## Au3Tl2CsBr8 (No. 15)
ML-r2SCAN+rVV10 results
estimated band gap with spin-orbit coupling: 1.42 eV

## YSc2CrFe3P5 (Cm)
ML-r²SCAN results
elastic constant (C33): 187 GPa

## BaAgZn (Pnma)
ML-r²SCAN results
rms Fermi velocity: 4.26 ×10⁵ m/s

## SrP2O6 (C2/m), (100) surface
ML-r²SCAN results
filled surface states above valence top: 0.91 eV

## Bi2TaY (No. 62)
ML-r²SCAN results
elastic constant (C66): 47.8 GPa

## AgInBr4 (No. 14)
ML-r²SCAN results
r2SCAN gap without the coupling: 2.06 eV

## Au2GaTe (P21/m)
ML-r2SCAN+rVV10 results
cohesive energy with spin-orbit coupling: 3.35 eV/atom

## BiMg4Y2AsO12 (No. 11)
ML-HSE06 results
refractive index: 1.96

## La4N2Se3 (No. 4), temp. 300 K
ML-r2SCAN+rVV10 results
median speed (heat carriers): 1.94 km/s

## VNi7 (Fm-3m)
ML-r²SCAN results
spin polarisation at Fermi level: -63 %

## YLa2O4I (P4/mmm), (102) surface, from the bulk band edges
ML-r²SCAN results
electron affinity: 1.49 eV

## Sn2PaTl3S6 (No. 12)
ML-r2SCAN+rVV10 shifted to the HSE06 gap results
Abbe number: 6.9

## MoZn2O5 (No. 58)
ML-r²SCAN results
distance to the next valence band of its spin: 0.031 eV

## Ga2Mg2Se5 (No. 164), temp. 300 K
ML-r2SCAN+rVV10 results
lattice thermal diffusivity: 3.33 mm²/s

## NdCaS2F (No. 129)
ML-r2SCAN+rVV10 results
elastic constant (C44): 16.4 GPa

## Ti32Zn7IrSm16 (No. 121)
ML-r2SCAN+rVV10 results
Young's modulus: 89 GPa